Rough figures, taken from calculations and perturbed at random

When a nitrogen atom occupying an oxygen lattice site complexed with an yttrium atom occupying a hafnium lattice site (N(O)–Y(Hf)) in hafnium oxide HfO2 [Pca21] is calculated with approximate DFT-HSE06, the pairing energy (N(O)^{+3} + Y(Hf)^{-1} → (N(O)-Y(Hf))^{+2}, energy released on pairing) is 0.2 eV. When a germanium atom occupying an aluminum lattice site complexed with interstitial hydrogen (Ge(Al)–H(i)) in α-Al2O3 is calculated with approximate DFT-HSE06, the (-1/-2) level relative to the valence band maximum is 6.03 eV.